Learned estimates of DFT results for possibly hypothetical materials:

When tetragonal KReO2F4 in #113 is calculated with ML-HSE06, the estimated E_gap is 5.11 eV.
When tetragonal Ti4Ga3Cd2 in #139 is calculated with ML-r2SCAN, the compression modulus is 101 GPa.
When a trigonal TiTe2 (0001) contact on orthorhombic K2PtS2 (001) is calculated with ML-r2SCAN+rVV10 with HSE06 band edges (remark: this method failed a lab check), the electron injection barrier is 1.85 eV.
When an amorphous SiO2/HfO2 stack with an oxide layer whose cations are 75% tantalum and 25% praseodymium is calculated with ML-r2SCAN (remark: a learned potential made the glass; this method failed a lab check; the HfO2 is largely crystalline), the threshold-voltage change (ΔV_TH) is -0.241 V.
We ran ML-r2SCAN+rVV10 on P-6m2 MoP(0001) on F-43m ZnTe(110) (remark: this method failed a lab check) and found that its separation work is 2.28 J/m².
When tetragonal La2Ag4InZn3 in #115 is calculated with ML-r2SCAN, the formation energy from the elements is -0.28 eV/atom.
When tetragonal Ca2Ni3AuF17 in #122 is calculated with ML-r2SCAN and HSE06, the total (electronic + ionic) dielectric constant is 6.13.
When cubic Cu2CdGeTe4 in #199 (at 300 K) is calculated with ML-r2SCAN+rVV10, the isotopically pure lattice thermal conductivity is 3.4 W/m-K.
When cubic YScIr4 (110) in #216 is calculated with ML-RPBE, the hydrogen adsorption energy calculated with the RPBE functional is -0.78 eV.
We ran ML-r2SCAN+rVV10 with HSE06 band edges on a NbN (100) contact to 1L MoSSe (Se side down) (remark: this method failed a lab check) and found that its electron injection barrier is 0.35 eV.
When the (11-1) surface of Zn5In2S8 in P2 is calculated with ML-r2SCAN, the γ_surf is 0.53 J/m².
We ran an ML model of the study of adsorption in HSE06 (starting from r2SCAN's structures) on monoclinic Mn2Ge3As3 (001) in #5 and found that its HSE06 ΔE_ads(H) is -0.21 eV.
We ran ML-r2SCAN on a largely disordered Pb3Ti electrode on HfSiO4 (remark: a learned potential made the glass) and found that its unrelaxed W_ad is 0.56 J/m².
When an AuFe electrode on Al2O3, interfacial oxygen 7 nm⁻² is calculated with ML-r2SCAN (remark: a learned potential made the glass; this method failed a lab check), the Φ_m,eff is 5.95 eV.
When the PbSnO3–KTaO3 heterointerface, pseudomorphic on NdScO3(001) is calculated with an ML model of a dielectric-dependent hybrid with spin–orbit coupling (remark: this method failed a lab check), the conduction band step from the first layer to the second layer is 0.03 eV.
When melt-quenched amorphous GeTeSe (atomic ratio Ge:Te:Se = 24:28:48) is calculated with ML-r2SCAN with HSE06's shift (remark: a learned potential made the glass; this method failed a lab check), the estimated E_Tauc is 1.16 eV.
When a neutral vacant potassium site in trigonal K2SeO3 in #164 (K-rich) is calculated with ML-r2SCAN, the defect formation enthalpy ΔH_f is 4.86 eV.
We ran ML-r2SCAN on tetragonal Zn2HfO4 in #91 and found that its total (electronic + ionic) dielectric constant is 15.8.
When an oxygen interstitial in monoclinic Sr2Y2O5 in #12 (in the growth that favours it most) is calculated with ML-r2SCAN with HSE06 band edges (remark: further charges may be stable), the formation energy (E_F = E_g/2) is 0.93 eV.
When an oxygen atom occupying a fluorine lattice site in tetragonal SrZnF4 in #88 is calculated with ML-HSE06 (remark: further charges may be stable), the charge-state transition level (0/1-) referenced to the VBM is 3.60 eV.
When tetragonal SrLaPd4Si4 in #123 is calculated with ML-r2SCAN, the plasma energy ħω_p is 4.84 eV.
When tetragonal digallium pentatelluride (Ga2Te5) in #87 is calculated with ML-r2SCAN, the r2SCAN high-frequency relative permittivity is 13.0.
We ran ML-r2SCAN+rVV10 with HSE06 band edges on P63/mmc Os(10-11) on Fm-3m SrO(100) (remark: this method failed a lab check) and found that its electron injection barrier is 2.11 eV.
We ran ML-r2SCAN+rVV10 on triclinic K(O2)F2 in #2 and found that its effective mass of a hole (m*_h) is 8.9 m_0.
We ran ML-r2SCAN on the (010) surface of Y4Ni6Al23 in C2/m and found that its γ_surf is 1.49 J/m².
We ran ML-r2SCAN on trigonal Ca6Ag3Sb3Mo2Ir4 in #156 and found that its plasma energy ħω_p is 2.11 eV.
We ran ML-r2SCAN on amorphous Si20Ga12Ge8Se60 (remark: a learned potential made the glass) and found that its DC dielectric constant is 9.3.
When a neutral vacant tellurium site in tetragonal Ag2In2TiTe4 in #132 (Te-rich) is calculated with ML-r2SCAN+rVV10, the defect formation enthalpy ΔH_f is 2.18 eV.
When melt-quenched amorphous AlTaGeSe (atomic ratio Al:Ta:Ge:Se = 29:4:45:22) is calculated with ML-r2SCAN with HSE06's shift (remark: a learned potential made the glass; this method failed a lab check), the estimated E_Tauc is 1.30 eV.
When melt-quenched amorphous Hf25.5La5.2Y2.1Al2.1O65.1 is calculated with ML-r2SCAN+rVV10 (remark: a learned potential made the glass), the energy of formation ΔE_f is -3.74 eV/atom.
When the cubic TbHg (110)/rutile-type IrO2 (110) interface, coincidence cell 3 is calculated with ML-r2SCAN+rVV10 (remark: this method failed a lab check), the separation work is 4.21 J/m².
We ran ML-HSE06 on a boron atom occupying a carbon lattice site in triclinic C12H14ClNO2S in #2 (remark: further charges may be stable) and found that its charge-state transition level (0/1-) referenced to the VBM is 2.54 eV.